Machine-learning estimates, not calculations

Formula  Method  Work of interfacial separation [J m⁻²]
rhombohedral CaCN2(01-12) on top of tetragonal Sr4P2O(001)  estimated r²SCAN+rVV10  0.62